Output of a DFT surrogate for possibly hypothetical materials (not simulated directly):

formula & method & remark & VBO (film − the substrate) [eV] \\
\hline
R-3c Al2O3(0001) on I-42d CuAlTe2(001), fit 2 & ML-r2SCAN+rVV10 with HSE06 band edges & - & -1.40 \\
orthorhombic Gd$_3$NbO$_7$(100) deposited on orthorhombic yttrium orthoaluminate (001), lattice match 2 & ML-r2SCAN+rVV10 with HSE06 band edges & 4f levels left out & 0.11 \\
Pnma Cs2S(101) on Fd-3m Si(100), fit 3 & ML-r2SCAN+rVV10 with HSE06 band edges & - & -1.16 \\
rhombohedral cesium oxide (0001) deposited on cubic rubidium bromide (100) & ML-r2SCAN+rVV10 with HSE06 band edges & - & 4.31 \\